Output of a DFT surrogate for known or invented materials (not first-principles results):

monoclinic MnC6B2Li4Br2 (P21, no. 4) | ML-HSE06 | electronic polarizability 23.4 Å³ per formula unit